# Properties predicted by machine learning for possibly hypothetical materials (not calculations)

| crystal | symmetry | theory | remark | result |
|---|---|---|---|---|
| hexagonal Sr₂AgGe₃ | P6/mmm | ML-DFT (r2SCAN) | probably metallic, and in good metals electrons carry most of the heat | minimum lattice thermal conductivity κ_min 0.616 W m-1 K-1 |
| La₂O₃ (0001) [P-3m1] on top of YCuO₂ (11-20) [P6₃/mmc] | - | ML-r2SCAN+rVV10 | - | interface dipole Δ 0.12 eV |
| Fe2TiS4 | P-3m1 | ML-DFT (r2SCAN) | - | solar absorptance of an opaque sample 60.5 % |
| La3H15RhS2 | P4 | ML-DFT (r2SCAN) | - | perceptual lightness L* 46.8 |
| a-Si₅₅Ta₄₅ | - | ML-DFT (r2SCAN) | a learned potential made the glass | mean coordination number (MCN) 11.2 |
| monoclinic Ni(NO₃)₂·2H₂O | P2₁/c | ML-r2SCAN+U | - | lateral contraction ratio ν 0.256 |
| orthorhombic H₂Ag₄In₃ | Cmce | ML-DFT (r2SCAN) | - | average interband contribution to Im(ε) in the 800–2500 nm range 49.6 |
| Fe14SrNiO16 | Pmmm | ML-r2SCAN+U | - | lateral contraction ratio ν 0.314 |